ML-r2SCAN+rVV10 gives 66.7SiO2–17.3La2O3–16B2O3 glass (mol%) (remark: a learned potential made the glass) a formation energy of -3.11 eV/atom.

ML-r2SCAN+rVV10 gives 67.5TeO2–25Nb2O5–7.5TiO2 glass (mol%) (remark: a learned potential made the glass) a formation energy of -1.97 eV/atom.

ML-r2SCAN+rVV10 predicts that 81SrO–19Al2O3 glass (mol%) (remark: a learned potential made the glass) has a formation energy of -3.17 eV/atom.

ML-r2SCAN+rVV10 gives amorphous Ti62Te19Ba19 oxide (remark: a learned potential made the glass) a formation energy of -2.92 eV/atom.

ML-r2SCAN gives non-crystalline Fe78B15Hf7 (remark: a learned potential made the glass) a formation energy of 0.03 eV/atom.

ML-r2SCAN+rVV10 predicts that amorphous Ge15Sb14P71 (remark: a learned potential made the glass) has a formation energy of 0.09 eV/atom.

ML-r2SCAN gives non-crystalline Fe64Co15Ge10B11 (remark: a learned potential made the glass) a formation energy of 0.04 eV/atom.

ML-r2SCAN+rVV10 gives Al0.59Zr0.24Sc0.17O0.81N0.54 glass (remark: a learned potential made the glass) a formation energy of -2.60 eV/atom.

ML-r2SCAN gives non-crystalline Fe40Zn38B22 (remark: a learned potential made the glass) a formation energy of 0.10 eV/atom.

ML-r2SCAN predicts that non-crystalline Mo46Co32Ni22 (remark: a learned potential made the glass) has a formation energy of 0.22 eV/atom.

ML-r2SCAN+rVV10 gives 25Ta2O5–41.2SiO2–33.8ZrO2 glass (mol%) (remark: a learned potential made the glass) a formation energy of -3.15 eV/atom.

ML-r2SCAN predicts that non-crystalline Ni72B23Hf5 (remark: a learned potential made the glass) has a formation energy of -0.18 eV/atom.

ML-r2SCAN+rVV10 predicts that Hf5Ag8Se49Te38 glass (remark: a learned potential made the glass) has a formation energy of -0.03 eV/atom.

ML-r2SCAN+rVV10 predicts that 92.3La2O3–7.7TiO2 glass (mol%) (remark: a learned potential made the glass) has a formation energy of -3.66 eV/atom.

ML-r2SCAN gives amorphous Co73Ta9B10Ga8 (remark: a learned potential made the glass) a formation energy of 0.02 eV/atom.

ML-r2SCAN+rVV10 gives amorphous Hf71Sc29 oxynitride with 29% N (remark: a learned potential made the glass) a formation energy of -3.15 eV/atom.